Estimates, from a fitted model

Columns: ML-estimated formation enthalpy [eV/atom]; ML-estimated Debye temperature Θ_D [K]; ML-estimated incompressibility [gigapascals]
TlRbTe | -0.70 114 15.9
NiTe3O10 | -1.1 495 134
tin sesquioxide | -1.7 286 32.7
Co2Se3O21H18 | -1.0 345 27.9
Ca0.4Cd0.6Cl2 | -1.9 197 23.3
VGd | 0.02 218 60
Cd3GeTe5 | -0.35 164 30.6
N7Ge2 | 0.42 456 43.3